Estimates for ideal, clean interfaces

With ML-r2SCAN+rVV10, we obtain for P6/mmm NbB2(10-11) on P-6m2 MoP(10-10) a work per unit area to separate the interface into two free surfaces of 2.17 J/m2. With ML-r2SCAN+rVV10, we obtain for tantalum hemicarbide (01-11) (P-3m1) on Ti3B4(001) (Immm) a work per unit area to separate the interface into two free surfaces of 4.08 J/m2. With ML-r2SCAN+rVV10, we obtain for Im-3m Ra(110) on P42/mnm ZnF2(100) (remark: this method failed a lab check: work of separation) a work per unit area to separate the interface into two free surfaces of 1.57 J/m2. With ML-r2SCAN+rVV10, we obtain for thallium indium diselenide (110) (I4/mcm) on sodium oxide (110) (Fm-3m) a work per unit area to separate the interface into two free surfaces of 1.13 J/m2. With ML-r2SCAN+rVV10, we obtain for sodium bromide (100) (Fm-3m) on thulium oxyiodide (001) (P4/nmm) a work per unit area to separate the interface into two free surfaces of 0.17 J/m2. Calculations on potassium bromide (100) (Fm-3m) on germanium selenide (100) (Pnma) with ML-r2SCAN+rVV10 yield a work per unit area to separate the interface into two free surfaces of 0.28 J/m2. With ML-r2SCAN+rVV10, we obtain for R-3m KPrTe2(0001) on Fd-3m Ge(111) a work per unit area to separate the interface into two free surfaces of 0.32 J/m2. Calculations on platinum(110) (Fm-3m) on Ag2BaGeS4(100) (I-42m) with ML-r2SCAN+rVV10 (remark: this method failed a lab check: work of separation) yield a work per unit area to separate the interface into two free surfaces of 1.67 J/m2. Calculations on the interface between CuAu(101) and lanthanum gallate (120) (orthorhombic perovskite type) with ML-r2SCAN+rVV10 (remark: this method failed a lab check: a work of adhesion's change between two substrates) yield a reversible work per unit area to separate the interface into two free surfaces of 0.94 J/m2. With ML-r2SCAN+rVV10, we obtain for lithium iodide (100) (Fm-3m) on platinum diphosphide (100) (Pa-3) a work per unit area to separate the interface into two free surfaces of 0.58 J/m2. With ML-r2SCAN+rVV10, we obtain for I4/m Nb5Se4(110) on Pmmn Cu3Sn(001) a work per unit area to separate the interface into two free surfaces of 1.12 J/m2. Calculations on CuAu(101) (P4/mmm) on titanium monoxide (20-1) (C2/m) with ML-r2SCAN+rVV10 yield a work per unit area to separate the interface into two free surfaces of 2.35 J/m2. Calculations on YPd3(111) (Pm-3m) on molybdenum(100) (Im-3m) with ML-r2SCAN+rVV10 yield a work per unit area to separate the interface into two free surfaces of 3.51 J/m2. With ML-r2SCAN+rVV10, we obtain for P63/mmc MnTe(0001) on P63mc CdS(11-20) a work per unit area to separate the interface into two free surfaces of 0.44 J/m2. Calculations on Fm-3m YH2(110) on Pnma TiSi(110) with ML-r2SCAN+rVV10 yield a work per unit area to separate the interface into two free surfaces of 2.06 J/m2. Calculations on P3221 SiO2(10-10) on Pmc21 ScAlN2(010) [wurtzite (10-10)] with ML-r2SCAN+rVV10 yield a work per unit area to separate the interface into two free surfaces of 3.48 J/m2. With ML-r2SCAN+rVV10, we obtain for niobium-germanium(111) (Pm-3n) on strontium(10-10) (P63/mmc) a work per unit area to separate the interface into two free surfaces of 1.94 J/m2. With ML-r2SCAN+rVV10, we obtain for Ba2PCl(01-12) (R-3m) on sodium yttrium sulfide (0001) (R-3m) a work per unit area to separate the interface into two free surfaces of 0.95 J/m2. Calculations on ruthenium diboride (110) (Pmmn) on magnesium sulfide (100) (Fm-3m) with ML-r2SCAN+rVV10 (remark: this method failed a lab check: work of separation) yield a work per unit area to separate the interface into two free surfaces of 0.85 J/m2. With ML-r2SCAN+rVV10, we obtain for LiZn(110) (Fd-3m) on barium metaplumbate (121) (Imma) (remark: this method failed a lab check: work of separation) a work per unit area to separate the interface into two free surfaces of 3.4 J/m2. Calculations on palladium(100) (Fm-3m) on sodium magnesium fluoride (101) (Pnma) with ML-r2SCAN+rVV10 (remark: this method failed a lab check: work of separation) yield a work per unit area to separate the interface into two free surfaces of 0.67 J/m2. Calculations on BaNb7O9(001) (P4/mmm) on NbGa3(001) (I4/mmm) with ML-r2SCAN+rVV10 yield a work per unit area to separate the interface into two free surfaces of 1.35 J/m2. Calculations on P6/mmm YSi2(10-11) on Fd-3m LuIr2(100) with ML-r2SCAN+rVV10 yield a work per unit area to separate the interface into two free surfaces of 3.67 J/m2. Calculations on LuIr2(100) (Fd-3m) on cesium tellurium chloride (100) (Fm-3m) with ML-r2SCAN+rVV10 (remark: this method failed a lab check: work of separation) yield a work per unit area to separate the interface into two free surfaces of 0.55 J/m2. With ML-r2SCAN+rVV10, we obtain for rubidium germanium iodide (100) (Pm-3m) on barium zincate (01-12) (P3121) a work per unit area to separate the interface into two free surfaces of 0.84 J/m2. With ML-r2SCAN+rVV10, we obtain for the interface between strontium(111) and lanthanum oxide (0001) (A-type sesquioxide type) (remark: this method failed a lab check: a work of adhesion's change between two substrates) a reversible work per unit area to separate the interface into two free surfaces of 0.71 J/m2. Calculations on P-43m Cu3TaS4(110) on P2/c YTaO4(001) with ML-r2SCAN+rVV10 yield a work per unit area to separate the interface into two free surfaces of 0.76 J/m2. Calculations on Im-3m Nb(100) on P213 RuSi(100) with ML-r2SCAN+rVV10 (remark: this method failed a lab check: work of separation) yield a work per unit area to separate the interface into two free surfaces of 4.78 J/m2. With ML-r2SCAN+rVV10, we obtain for the interface between ruthenium(0001) and beryllium oxide (11−20) (wurtzite type) (remark: this method failed a lab check: a work of adhesion's change between two substrates) a reversible work per unit area to separate the interface into two free surfaces of 1.08 J/m2. Calculations on NiMnSb(111) (F-43m) on YZn(100) (Pm-3m) with ML-r2SCAN+rVV10 yield a work per unit area to separate the interface into two free surfaces of 3.01 J/m2. With ML-r2SCAN+rVV10, we obtain for I4/m Ta4N5(100) on Fddd TiSi2(001) a work per unit area to separate the interface into two free surfaces of 3.16 J/m2. With ML-r2SCAN+rVV10, we obtain for tantalum arsenide (001) (I41md) on Zr3GeO8(101) (I-42m) (remark: this method failed a lab check: work of separation) a work per unit area to separate the interface into two free surfaces of 0.39 J/m2.